Ti2Au5Cu5 (Pmmm) / ML-DFT (r2SCAN) / imaginary part of the dielectric constant due to interband transitions at 5 eV: 6.81
SmCoIn5 (P4/mmm) / ML-DFT (r2SCAN) / imaginary part of the dielectric constant due to interband transitions at 5 eV: 6.63
La8RhPd2 (C2/m) / ML-DFT (r2SCAN) / imaginary part of the dielectric constant due to interband transitions at 5 eV: 5.60
Au2BiZn (R-3m) / ML-r2SCAN+rVV10 / imaginary part of the dielectric constant due to interband transitions at 5 eV: 4.56
NiRh2Ru2 (Immm) / ML-DFT (r2SCAN) / imaginary part of the dielectric constant due to interband transitions at 5 eV: 5.20
TiSnAs (Pnma) / ML-DFT (r2SCAN) / imaginary part of the dielectric constant due to interband transitions at 5 eV: 11.1
LiAg2Co (F-43m) / ML-DFT (r2SCAN) / imaginary part of the dielectric constant due to interband transitions at 5 eV: 3.78
IrCuSb4 (P21/c) / ML-DFT (r2SCAN) / imaginary part of the dielectric constant due to interband transitions at 5 eV: 8.38
Hf2ZrNb5BiC2N5 (Pm) / ML-DFT (r2SCAN) / imaginary part of the dielectric constant due to interband transitions at 5 eV: 9.1
Y4AgGa3 (Amm2) / ML-DFT (r2SCAN) / imaginary part of the dielectric constant due to interband transitions at 5 eV: 8.6
SrPd2Au10 (Fmmm) / ML-DFT (r2SCAN) / imaginary part of the dielectric constant due to interband transitions at 5 eV: 5.00
Rh3ZnAl2 (P-3m1) / ML-DFT (r2SCAN) / imaginary part of the dielectric constant due to interband transitions at 5 eV: 4.99
La9V4In3Ga2Co4 (P4/mmm) / ML-DFT (r2SCAN) / imaginary part of the dielectric constant due to interband transitions at 5 eV: 6.91
La5PbS4 (P2/m) / ML-r2SCAN+rVV10 / imaginary part of the dielectric constant due to interband transitions at 5 eV: 5.67
Ag2Ni8Ga3 (P-62m) / ML-DFT (r2SCAN) / imaginary part of the dielectric constant due to interband transitions at 5 eV: 7.02
Ta3W2 (I4/mmm) / ML-DFT (r2SCAN) / imaginary part of the dielectric constant due to interband transitions at 5 eV: 18.4